{"compound": "WSi2(110) grown on PtSn2(111)", "method": "ML-r2SCAN+rVV10", "remark": "this method failed a lab check", "work of separation (WoS) [J m-2]": 1.74}
{"compound": "P-3m1 CaMg2Bi2(0001) on Fm-3m Cu(100), fit 3", "method": "ML-r2SCAN+rVV10", "remark": "this method failed a lab check", "work of separation (WoS) [J m-2]": 1.65}
{"compound": "KLaO2(10-14) grown on PrMg2(100)", "method": "ML-r2SCAN+rVV10", "remark": "this method failed a lab check", "work of separation (WoS) [J m-2]": 1.01}
{"compound": "Fm-3m Pt(111) on R3m Sb2TeSe2(0001)", "method": "ML-r2SCAN+rVV10", "remark": "this method failed a lab check", "work of separation (WoS) [J m-2]": 1.37}
{"compound": "monoclinic BiVO4(010) grown on TiSi2(021) [Cmcm]", "method": "ML-r2SCAN+rVV10", "remark": "this method failed a lab check", "work of separation (WoS) [J m-2]": 1.44}
{"compound": "Pt3Te4(0001) grown on SiC(110) [F-43m]", "method": "ML-r2SCAN+rVV10", "remark": "this method failed a lab check", "work of separation (WoS) [J m-2]": 0.97}
{"compound": "AlPO4(0001) grown on Sr2Nb2O7(010)", "method": "ML-r2SCAN+rVV10", "remark": "this method failed a lab check", "work of separation (WoS) [J m-2]": 1.58}
{"compound": "P(010) grown on SmSF(001)", "method": "ML-r2SCAN+rVV10", "remark": "this method failed a lab check", "work of separation (WoS) [J m-2]": 0.32}
{"compound": "P63/mmc Zr(10-11) on P63/mmc Be(10-11), fit 4", "method": "ML-r2SCAN+rVV10", "remark": "this method failed a lab check", "work of separation (WoS) [J m-2]": 3.61}
{"compound": "Pm-3m CsBr(110) on P42/mcm AgTaF6(102), fit 3", "method": "ML-r2SCAN+rVV10", "remark": "this method failed a lab check", "work of separation (WoS) [J m-2]": 0.49}
{"compound": "hexagonal MoTe2(0001) grown on NaTmS2(10-14)", "method": "ML-r2SCAN+rVV10", "remark": "this method failed a lab check", "work of separation (WoS) [J m-2]": 0.34}
{"compound": "MnAs(10-10) grown on monoclinic Al2O3(100)", "method": "ML-r2SCAN+rVV10", "remark": "this method failed a lab check", "work of separation (WoS) [J m-2]": 0.29}
{"compound": "Cu2ZnSiS4(110) grown on BaB2Se6(001)", "method": "ML-r2SCAN+rVV10", "remark": "this method failed a lab check", "work of separation (WoS) [J m-2]": 0.31}
{"compound": "Ta5Si3(110) grown on InF3(10-14)", "method": "ML-r2SCAN+rVV10", "remark": "this method failed a lab check", "work of separation (WoS) [J m-2]": 2.87}
{"compound": "Fm-3m Na2O(110) on Fd-3m Ge(100), fit 3", "method": "ML-r2SCAN+rVV10", "remark": "this method failed a lab check", "work of separation (WoS) [J m-2]": 1.35}
{"compound": "LaSb(100) grown on BaTiF6(01-12)", "method": "ML-r2SCAN+rVV10", "remark": "this method failed a lab check", "work of separation (WoS) [J m-2]": 0.50}
{"compound": "Fm-3m LaS(100) on R-3m MnBr2(0001)", "method": "ML-r2SCAN+rVV10", "remark": "this method failed a lab check", "work of separation (WoS) [J m-2]": 0.49}
{"compound": "Pnnm InS(100) on Pnma GdScO3(100)", "method": "ML-r2SCAN+rVV10", "remark": "this method failed a lab check", "work of separation (WoS) [J m-2]": 0.79}
{"compound": "CoAl(111) grown on BiO2(111)", "method": "ML-r2SCAN+rVV10", "remark": "this method failed a lab check", "work of separation (WoS) [J m-2]": 4.31}
{"compound": "Mo2N(001) grown on Si3Ge(110) [diamond structure (100)], coincidence cell 2", "method": "ML-r2SCAN+rVV10", "remark": "this method failed a lab check", "work of separation (WoS) [J m-2]": 2.69}
{"compound": "Ru5Si3(100) grown on ZnSiO3(100)", "method": "ML-r2SCAN+rVV10", "remark": "this method failed a lab check", "work of separation (WoS) [J m-2]": 2.26}
{"compound": "CaCd2P2(10-11) grown on Ge(111)", "method": "ML-r2SCAN+rVV10", "remark": "this method failed a lab check", "work of separation (WoS) [J m-2]": 1.08}
{"compound": "P-6m2 WN(0001) on F-43m CuI(100)", "method": "ML-r2SCAN+rVV10", "remark": "this method failed a lab check", "work of separation (WoS) [J m-2]": 2.03}
{"compound": "HoN(100) grown on Na2S5(110)", "method": "ML-r2SCAN+rVV10", "remark": "this method failed a lab check", "work of separation (WoS) [J m-2]": 0.57}
{"compound": "R-3m PdCoO2(0001) on Im-3m W(110)", "method": "ML-r2SCAN+rVV10", "remark": "this method failed a lab check", "work of separation (WoS) [J m-2]": 5.97}
{"compound": "Hf3Ge(100) grown on ZnGeN2(010)", "method": "ML-r2SCAN+rVV10", "remark": "this method failed a lab check", "work of separation (WoS) [J m-2]": 3.60}
{"compound": "CrO2(100) grown on Fe(110)", "method": "ML-r2SCAN+rVV10", "remark": "this method failed a lab check", "work of separation (WoS) [J m-2]": 3.53}
{"compound": "Pd3P2S8(0001) grown on NiAl(110)", "method": "ML-r2SCAN+rVV10", "remark": "this method failed a lab check", "work of separation (WoS) [J m-2]": 0.62}
{"compound": "ZrSi(001) grown on HoMg(110)", "method": "ML-r2SCAN+rVV10", "remark": "this method failed a lab check", "work of separation (WoS) [J m-2]": 2.49}
{"compound": "Fm-3m Cu(110) on F-43m DyNiSb(110)", "method": "ML-r2SCAN+rVV10", "remark": "this method failed a lab check", "work of separation (WoS) [J m-2]": 2.55}
{"compound": "PrCd(111) grown on hexagonal MoTe2(0001)", "method": "ML-r2SCAN+rVV10", "remark": "this method failed a lab check", "work of separation (WoS) [J m-2]": 1.01}
{"compound": "Zr2Ni(211) grown on BaAl2O4(0001)", "method": "ML-r2SCAN+rVV10", "remark": "this method failed a lab check", "work of separation (WoS) [J m-2]": 2.37}